# Output of a DFT surrogate for real and hypothetical materials

## melt-quenched amorphous Ta<sub>2</sub>O<sub>5</sub>-Sc<sub>2</sub>O<sub>3</sub>-B<sub>2</sub>O<sub>3</sub> (33 mol% Sc<sub>2</sub>O<sub>3</sub> and 5 mol% B<sub>2</sub>O<sub>3</sub>, balance Ta<sub>2</sub>O<sub>5</sub>)
ML-r²SCAN+rVV10 results
remark: a learned potential made the glass
density: 6.6 g/cm³

## V<sub>3</sub>Sb on Ga<sub>2</sub>AsSb(001)
ML-DFT (r2SCAN) results
interface energy: 0.9 J/m²

## Cd(0001) coating on AlF<sub>3</sub>(11−20) (rhombohedral trifluoride structure)
ML-r²SCAN+rVV10 with HSE06 band edges results
electron barrier: 1.1 eV

## melt-quenched amorphous YO<sub>x</sub>N<sub>y</sub> (N/(N+O) = 0.17)
ML-DFT (r2SCAN) results
remark: a learned potential made the glass
static dielectric constant: 20

## ZnAu<sub>3</sub>Pd<sub>4</sub> [P4/mmm, #123]
ML-DFT (r2SCAN) results
plasma frequency: 5.7 eV

## RhTi<sub>2</sub>Ge<sub>2</sub> [P4/mbm, #127]
ML-DFT (r2SCAN) results
plasma frequency: 2.4 eV

## Si0.6875Ge0.1875Sn0.125/Si0.5Ge0.375Sn0.125 on Ge(110)
ML-HSE06 + SOC results
remark: this method failed a lab check
electron barrier from the first layer into the second: 0.1 eV

## LaSbS3 [P21/c], (010) surface, from the bulk band edges
ML-r²SCAN+rVV10 results
ionization potential: 5.6 eV